the In₀.₇₅Al₀.₁₈₇₅Ga₀.₀₆₂₅As₀.₉₃₇₅Sb₀.₀₆₂₅–GaSb heterointerface, (110) orientation, at the in-plane lattice constant of GaSb was studied in ML-HSE06 + spin-orbit coupling (remark: this method failed a lab check), where its conduction band discontinuity ΔEc (positive if higher in the second layer) equals 0.79 eV.
the SiGe (Ge fraction 0.28125)–SiGe (Ge fraction 0.3125) heterointerface, (110) orientation, at the in-plane lattice constant of Si was studied in ML-HSE06 + spin-orbit coupling (remark: this method failed a lab check), where its conduction band discontinuity ΔEc (positive if higher in the second layer) equals 0.01 eV.